Machine-learning estimates, not calculations

ML-estimated HSE06 run on 2H-aluminum nitride, complex of Be in an interstitial position and a N vacancy finished: binding energy of the complex (energy released on pairing) for V(N)[0] + Be(i)[2+] -> (V(N)-Be(i))[2+] = 1.4 eV
ML-predicted HSE06 run on alpha-alumina in R-3c, complex of a Si dopant on an O site and a P dopant on an Al site finished: binding energy of the complex (energy released on pairing) for P(Al)[2+] + Si(O)[2+] -> (P(Al)-Si(O))[4+] = 0.36 eV
ML-predicted HSE06 run on wurtzite BeO in P63mc, Ba on Be's site next to Hf on Be's site finished: binding energy of the complex (energy released on pairing) for Ba(Be)[0] + Hf(Be)[2+] -> (Ba(Be)-Hf(Be))[2+] = 0.41 eV
ML-estimated HSE06 run on HfZrO4 in Pc, Ge on Zr's site next to Ge on Zr's site, an ordered alloy finished: binding energy of the complex (energy released on pairing) for neutral pair from neutral constituents = 0.36 eV
ML-predicted HSE06 run on monoclinic gallium oxide, complex of H in an interstitial position and an Ag dopant on a Ga site finished: binding energy of the complex (energy released on pairing) for Ag(Ga)[+] + H(i)[+] -> (Ag(Ga)-H(i))[2+] = 0.12 eV
estimated HSE06 run on hafnium oxide in Pca21, complex of Mn in an interstitial position and an In dopant on a Hf site finished: binding energy of the complex (energy released on pairing) for In(Hf)[-] + Mn(i)[3+] -> (In(Hf)-Mn(i))[2+] = 0.91 eV
ML-predicted HSE06 run on 3C-silicon carbide in F-43m, complex of a Te dopant on a C site and an As dopant on a C site finished: binding energy of the complex (energy released on pairing) for As(C)[+] + Te(C)[2+] + 2 e⁻ -> (As(C)-Te(C))[+] = -0.74 eV
ML-HSE06 run on carbon in Fd-3m, complex of a substitutional Y impurity and a substitutional Be impurity finished: binding energy of the complex (energy released on pairing) for Be(C)[-] + Y(C)[+] -> (Be(C)-Y(C))[0] = 5.87 eV
ML-predicted HSE06 run on diamond cubic silicon, complex of vanadium in an interstitial position and a substitutional Te impurity finished: binding energy of the complex (energy released on pairing) for Te(Si)[+] + vanadium(i)[0] -> (Te(Si)-vanadium(i))[+] = 1.02 eV
surrogate HSE06 run on 2H-tungsten diselenide, complex of H in an interstitial position and a Ge dopant on a W site finished: binding energy of the complex (energy released on pairing) for Ge(W)[2-] + H(i)[+] -> (Ge(W)-H(i))[-] = 1.22 eV
ML-predicted HSE06 run on cubic yttrium oxide, complex of a Sr dopant on an Y site and a Ge dopant on an Y site finished: binding energy of the complex (energy released on pairing) for Ge(Y)[-] + Sr(Y)[-] -> (Ge(Y)-Sr(Y))[2-] = -0.06 eV
estimated HSE06 run on alpha-gallium nitride, complex of C in an interstitial position and a Ge dopant on a Ga site finished: binding energy of the complex (energy released on pairing) for Fermi energy at mid-gap = -0.19 eV
ML-HSE06 run on monoclinic ZrO2 in P21/c, Se on O's site next to interstitial Cu finished: binding energy of the complex (energy released on pairing) for Se(O)[0] + Cu(i)[+] -> (Se(O)-Cu(i))[+] = 0.53 eV
ML-HSE06 run on B3 aluminum arsenide, complex of Li in an interstitial position and a Zn dopant on an Al site finished: binding energy of the complex (energy released on pairing) for Fermi energy at the conduction band edge = 0.53 eV
ML-predicted HSE06 run on c-indium oxide, complex of Be in an interstitial position and a C dopant on an O site finished: binding energy of the complex (energy released on pairing) for Fermi level at the host's own trapped hole's level = -3.1 eV
ML-HSE06 run on wurtzite zinc oxide, complex of a S dopant on an O site and an Al dopant on a Zn site finished: binding energy of the complex (energy released on pairing) for neutral pair from neutral constituents = -0.33 eV
ML-HSE06 run on CuAu-I ordered In0.5Ga0.5As in P-4m2, complex of Cl in an interstitial position and a Fe dopant on an In site, long-range-ordered alloy finished: binding energy of the complex (energy released on pairing) for Fe(In)[-] + Cl(i)[+] -> (Fe(In)-Cl(i))[0] = 0.91 eV